Estimates, from a fitted model

ML-estimated highest zone-center phonon frequency [cm⁻¹]
SrAs2 | 232
Co7Te6Cl2O18 | 763
Ca3SiCN4 | 1611
In0.15Ga0.85As | 269
TeS | 316
CaGa2Cu3O7 | 744
EuCaSi2 | 354
RbC | 1822
EuGe2As2 | 242
Li3TaO8 | 884
cubic CdCr2Te4 (Fd-3m) | 242
Ba2Mg2B12O22 | 1539
Cs2Hf0.99Re0.01Cl6 | 320
Ba0.17Mg0.83FeO2.62 | 712
CdWCu2O6 | 867
Rb2RuO3 | 703
Dy2MnNiO6 | 646
Rb2La2Ti2.25Zr0.75O10 | 842
Li3TbSb2Se2S4 | 357
AlAs0.76Sb0.24 | 377
LaTbSe3 | 212
CoAgI4 | 197
InP0.6Sb0.4 | 315
B4Cu3O11Sr2 | 1414